ML estimates (not calculations):

C6H8CaN8O4 (Pnnm) by ML-r2SCAN+rVV10 -> predicted V(∂E_g^dir/∂V) 1.27 eV
orthorhombic BiCu2SbS4 (No. 31) by ML-r2SCAN+rVV10 -> predicted V(∂E_g^dir/∂V) 0.19 eV
monoclinic Li2Nb2Co3ClO10 (No. 6) by ML-r2SCAN+rVV10 -> predicted V(∂E_g^dir/∂V) 0.55 eV
hexagonal SbH22C3S18N (No. 194) by ML-r2SCAN+rVV10 -> predicted V(∂E_g^dir/∂V) 1.04 eV
GaRuF6 (R3m) by ML-r2SCAN+U -> predicted V(∂E_g^dir/∂V) 0.18 eV
cubic LiMgP (No. 216) by ML-r2SCAN meta-GGA -> predicted V(∂E_g^dir/∂V) -0.37 eV
monoclinic SrLu2F8 (No. 12) by ML-r2SCAN meta-GGA -> predicted V(∂E_g^dir/∂V) -4.08 eV
orthorhombic C6H6CrN4Se2 (No. 19) by ML-r2SCAN+rVV10 -> predicted V(∂E_g^dir/∂V) 0.83 eV
trigonal KNiITe6 (No. 149) by ML-r2SCAN meta-GGA -> predicted V(∂E_g^dir/∂V) 1.12 eV
triclinic C12H32O22Mg2 (No. 2) by ML-r2SCAN+rVV10 -> predicted V(∂E_g^dir/∂V) 0.90 eV
RbCaVO4 (Cmcm) by ML-r2SCAN meta-GGA -> predicted V(∂E_g^dir/∂V) -0.60 eV
monoclinic BaTe2O5 (No. 14) by ML-r2SCAN meta-GGA -> predicted V(∂E_g^dir/∂V) 1.56 eV
rhombohedral CuNb2V2O11 (No. 166) by ML-r2SCAN meta-GGA -> predicted V(∂E_g^dir/∂V) 0.74 eV
orthorhombic TaSbPbSe3O3 (No. 36) by ML-r2SCAN meta-GGA -> predicted V(∂E_g^dir/∂V) 2.09 eV
tetragonal Sr3Sc4O9 (No. 113) by ML-r2SCAN meta-GGA -> predicted V(∂E_g^dir/∂V) -1.42 eV
triclinic Li2Al6Ga2CuSb9 (No. 2) by ML-r2SCAN+rVV10 -> predicted V(∂E_g^dir/∂V) -1.19 eV
trigonal BaMg2FeF8 (No. 164) by ML-r2SCAN meta-GGA -> predicted V(∂E_g^dir/∂V) 0.27 eV
rhombohedral RbBiB2Te2S3 (No. 166) by ML-r2SCAN+rVV10 -> predicted V(∂E_g^dir/∂V) 0.60 eV
rhombohedral YBiTe3 (No. 160) by ML-r2SCAN+rVV10 -> predicted V(∂E_g^dir/∂V) 2.51 eV
Sr5(AsO4)2(SO4)S (Pm) by ML-r2SCAN meta-GGA -> predicted V(∂E_g^dir/∂V) -2.97 eV
monoclinic ZnBe2Si3N6 (No. 6) by ML-r2SCAN meta-GGA -> predicted V(∂E_g^dir/∂V) -4.24 eV
ZnCoPb(PO4)3 (R3c) by ML-r2SCAN+U -> predicted V(∂E_g^dir/∂V) -5.33 eV
rhombohedral SrMnS2 (No. 166) by ML-r2SCAN+U -> predicted V(∂E_g^dir/∂V) 3.22 eV
Sr3(YO3)2 (Pnnm) by ML-r2SCAN meta-GGA -> predicted V(∂E_g^dir/∂V) -1.83 eV
orthorhombic PIn2RuO8 (No. 65) by ML-r2SCAN meta-GGA -> predicted V(∂E_g^dir/∂V) -0.32 eV
monoclinic NaBi3O8 (No. 12) by ML-r2SCAN+rVV10 -> predicted V(∂E_g^dir/∂V) -1.80 eV
RaAuF5 (P-1) by ML-r2SCAN meta-GGA -> predicted V(∂E_g^dir/∂V) 0.27 eV
Na3Co2BiO6 (C2) by ML-r2SCAN+U -> predicted V(∂E_g^dir/∂V) 0.04 eV
LuMnFeAuO4 (P63/mmc) by ML-r2SCAN meta-GGA -> predicted V(∂E_g^dir/∂V) 1.05 eV
tetragonal AgMg2GaSe4 (No. 121) by ML-r2SCAN+rVV10 -> predicted V(∂E_g^dir/∂V) -3.60 eV
triclinic C20H32Pd2N6O6S2 (No. 2) by ML-r2SCAN+rVV10 -> predicted V(∂E_g^dir/∂V) 0.33 eV